AsSbB2O6 [R-3, #148] was studied in ML-r2SCAN+U (remark: without LO-TO splitting), where its highest zone-center phonon frequency equals 1311 cm⁻¹.

Within ML-r2SCAN with HSE06 band edges, AgZn on ZnO(10-10) (remark: this method failed a lab check) is found to have an electron barrier of 0.07 eV.

amorphous 63TiO2-28.3TeO2-8.7Ta2O5 (mol%) was studied in ML-r2SCAN+rVV10 (remark: a learned potential made the glass), where its Young's modulus equals 86 GPa.

Within ML-r2SCAN+rVV10, CdAg2SiTeSe3 [Cm, #8] is found to have a hole mass of 0.70 m_e.

Os12Ni7Y2 [P-6, #174] was studied in ML-r2SCAN, where its plasma frequency equals 2.40 eV.

Mg2Rh2Si [Immm] was studied in ML-r2SCAN, where its resistivity at 300 K equals 11.1 μΩ cm.

Within an ML model of the study of adsorption in HSE06+D4 (starting from r2SCAN's structures), the (111) surface of WMnFe4 [F-43m] is found to have an adsorption energy of CO by HSE06+D4 of -2.42 eV.

a crystalline Ta3Zr gate electrode on a-Al2O3, with 2 O/nm² at the interface was studied in ML-r2SCAN (remark: a learned potential made the glass), where its unrelaxed work of separation equals 2.84 J/m².

Within ML-r2SCAN+rVV10, β-TeO3(01-12) with a rhombohedral Ni3C(11-23) overlayer, fit 2 (remark: this method failed a lab check) is found to have a work of separation of 3.66 J/m².

A Li-for-Cd substitution (LiCd) in ordered Mg0.5Cd0.5Te [Cm, #8] was studied in ML-r2SCAN+rVV10 with HSE06 band edges (remark: further charges may be stable), where its transition level above valence band (0/-1) equals 0.27 eV.

Cr3SiB12Ir [Immm] was studied in ML-r2SCAN, where its plasma frequency equals 2.63 eV.

The (100) surface plane of indium titanate [Pnma, #62] (from the bulk band edges) was studied in ML-r2SCAN, where its ionization potential equals 7.36 eV.